Estimates, from a fitted model

Columns: ML-estimated coefficient of linear thermal expansion [×10⁻⁶ K⁻¹]; ML-estimated coefficient of thermal conductivity [W/(m K)]
Y2Ge4N6C (P21/c): 6.5 5.1
Rb3SbBr3Cl3: 36.3 0.365
Pb0.9Cd0.1Te: 20.6 1.19
zinc ruthenium oxide (Zn2Ru2O7): 6.5 5.3
Al(NiGe)2: 13.5 37.3
Na3TcI3Cl4: 31.2 0.72
LiBrO3: 43.2 1.43
YAs5O14: 9.0 3.41
molybdenum tungsten nitride (Mo0.75W0.25N0.94): 7.5 26.6
LaNi0.0188N0.9212: 10.3 3.93
NaLi3Mo2O8: 21.7 2.57
CaFe(GeO3)2: 10.4 3.68
yttrium lanthanum magnesium oxide (Y0.1La2.9Mg2O6.95): 11.9 2.74
Tm2Te3: 11.9 1.53
strontium calcium copper oxide (Sr0.94Ca0.06CuO2): 13.1 3.67
Ba0.2Ca0.8 intermetallic: 20.9 35.4